crystal, functional, remark, ΔEc (second layer relative to the first layer) [eV]
"β-In₀.₅Al₁.₅O₃/β-Ga₁.₅In₀.₅O₃ heterostructure, coherently strained to (2̄01)-oriented β-Al₀.₅In₀.₂₅Ga₁.₂₅O₃", an ML model of a dielectric-dependent hybrid with spin–orbit coupling, this method failed a lab check, -1.13
β-Al0.75In0.25GaO3/β-AlGaO3 on β-Al0.25Ga1.75O3(001), an ML model of a dielectric-dependent hybrid with spin–orbit coupling, this method failed a lab check, 0.49
SrZrO3/KTaO3 on PbSnO3(001), an ML model of a dielectric-dependent hybrid with spin–orbit coupling, this method failed a lab check, -1.84
"β-Ga₁.₂₅Al₀.₇₅O₃/β-Ga₀.₅Al₁.₅O₃ heterostructure, coherently strained to (010)-oriented β-Al₁.₅In₀.₂₅Ga₀.₂₅O₃", an ML model of a dielectric-dependent hybrid with spin–orbit coupling, this method failed a lab check, 0.73
"β-Ga₁.₂₅Al₀.₇₅O₃/β-Ga₀.₇₅Al₁.₂₅O₃ heterostructure, coherently strained to (010)-oriented β-Al₁.₅In₀.₅O₃", an ML model of a dielectric-dependent hybrid with spin–orbit coupling, this method failed a lab check, 0.52
"β-Al₀.₅In₀.₂₅Ga₁.₂₅O₃/β-Ga₁.₂₅Al₀.₇₅O₃ heterostructure, coherently strained to (010)-oriented β-Al₀.₂₅In₀.₂₅Ga₁.₅O₃", an ML model of a dielectric-dependent hybrid with spin–orbit coupling, this method failed a lab check, 0.50
"BaTi₀.₅Zr₀.₅O₃/SrSnO₃ heterostructure, coherently strained to (001)-oriented Ba₀.₅Ca₀.₅Hf₀.₅Ti₀.₅O₃", an ML model of a dielectric-dependent hybrid with spin–orbit coupling, this method failed a lab check, -0.33
"β-Al₁.₂₅In₀.₂₅Ga₀.₅O₃/β-Al₀.₇₅In₀.₅Ga₀.₇₅O₃ heterostructure, coherently strained to (010)-oriented β-Al₁.₂₅In₀.₅Ga₀.₂₅O₃", an ML model of a dielectric-dependent hybrid with spin–orbit coupling, this method failed a lab check, -0.76
"LaIn₀.₂₅Sc₀.₇₅O₃/La₀.₅Y₀.₅Sc₀.₅Lu₀.₅O₃ heterostructure, coherently strained to (001)-oriented LaScO₃", an ML model of a dielectric-dependent hybrid with spin–orbit coupling, this method failed a lab check, 0.22
"BaSnO₃/KTaO₃ heterostructure, coherently strained to (001)-oriented BaSn₀.₅Ge₀.₅O₃", an ML model of a dielectric-dependent hybrid with spin–orbit coupling, this method failed a lab check, 0.56
"β-Ga₁.₂₅Al₀.₇₅O₃/β-Ga₀.₇₅Al₁.₂₅O₃ heterostructure, coherently strained to (001)-oriented β-Ga₂O₃", an ML model of a dielectric-dependent hybrid with spin–orbit coupling, this method failed a lab check, 0.46
β-Al1.5Ga0.5O3/β-Al0.75Ga1.25O3 on β-Al0.25Ga1.75O3(010), an ML model of a dielectric-dependent hybrid with spin–orbit coupling, this method failed a lab check, -0.71
"Sr₀.₅Pb₀.₅Ti₀.₂₅Ge₀.₇₅O₃/CaTiO₃ heterostructure, coherently strained to (001)-oriented LaScO₃", an ML model of a dielectric-dependent hybrid with spin–orbit coupling, this method failed a lab check, 0.09
"β-AlGaO₃/β-Ga₂O₃ heterostructure, coherently strained to (001)-oriented β-Al₁.₂₅In₀.₂₅Ga₀.₅O₃", an ML model of a dielectric-dependent hybrid with spin–orbit coupling, this method failed a lab check, -0.96
"CaGe₀.₂₅Sn₀.₇₅O₃/LaScO₃ heterostructure, coherently strained to (001)-oriented Sr₀.₅Pb₀.₅ZrO₃", an ML model of a dielectric-dependent hybrid with spin–orbit coupling, this method failed a lab check, 2.62
β-ScGaO3/β-In0.25Ga1.75O3 on β-Al0.75In0.5Ga0.75O3(010), an ML model of a dielectric-dependent hybrid with spin–orbit coupling, this method failed a lab check, -1.33